Formula  Symmetry  Functional  Result
BaTi2O10P2  Fdd2  ML-r²SCAN  estimated least direct gap slope with log volume -1.46 eV
RbK2Bi3S6  P-3m1  ML-r²SCAN+rVV10  estimated least direct gap 1.92 eV
Ba2Pt4GeAs3  P-4m2  ML-r²SCAN  highest plasma frequency 4.66 eV
Pt4RhCo3  Cmmm  ML-r²SCAN  universal anisotropy index 0.57